Approximate values from a learned model for materials that may not exist:

| formula | space group | case | method | remark | result |
|---|---|---|---|---|---|
| MgSiF6 | P-31c | - | ML-r2SCAN meta-GGA | - | electron effective mass 0.58 m_e |
| Sc₈TaSe₄S₃ | R-3m | - | ML-r2SCAN meta-GGA | - | plasma frequency 2.58 eV |
| SrBSiGaOx glass (Sr:B:Si:Ga = 40:26:21:13) | - | - | ML-r2SCAN meta-GGA | a learned potential made the glass | static dielectric constant 8.8 |
| a-Al₀.₇P₀.₃O₁.₃₁N₀.₃₃/ML WS₂ interface | - | - | ML-r2SCAN with hybrid band edges | a learned potential made the glass; this method failed a lab check | electron barrier 2.01 eV |
| Zr | Im-3m | Sr in dilute solid solution | ML-r2SCAN meta-GGA | - | heat of solution from its element 1.83 eV |
| KCaVCl₆ | P-31c | - | ML-r2SCAN+U+rVV10 | - | bulk modulus 19.9 GPa |
| Y₆Mg₂Ge₃B₃ | Pnma | - | ML-HSE06 hybrid DFT | - | predicted band gap 0.00 eV |
| (103)-oriented Ta₃V surface | P4/mmm | - | ML-r2SCAN meta-GGA | - | surface energy 2.62 J/m2 |
| amorphous Ge35Si11Te39Se15 | - | - | ML-r2SCAN meta-GGA | a learned potential made the glass | static dielectric constant 19.5 |
| La₂Y₂Ti₃O₁₂ | P4₂nm | - | ML-HSE06 hybrid DFT | - | predicted band gap 3.96 eV |
| Al-Ta-Sc-O-N glass (cation ratio Al:Ta:Sc = 56:29:15, N/(N+O) = 0.37) | - | - | ML-r2SCAN meta-GGA | a learned potential made the glass | predicted gap with tail states 2.80 eV |
| MgAl₇Sb₆As₂ | Aem2 | - | ML-r2SCAN meta-GGA | - | shear modulus 25.5 GPa |
| Ca₂Si₉S₂₀ | P-42m | temperature: 300 | ML-r2SCAN meta-GGA | - | mean lattice thermal conductivity with one isotope of each element at 300 K by the Boltzmann equation in r2SCAN 0.81 W/(m K) |
| Na₆Ca₃U₂O₁₂ | C2 | - | ML-G0W0 with spin-orbit coupling | - | predicted band gap 4.91 eV |
| (112)-oriented MgSrZr₂O₆ surface | I4mm | - | an ML model of the study of adsorption in HSE06+D4 (starting from r2SCAN's structures) | - | adsorption energy of F by HSE06+D4 0.14 eV |
| Cu₃Au(111)/SrO(001) interface | - | - | ML-r2SCAN+rVV10 with HSE06 band edges | - | electron barrier 2.61 eV |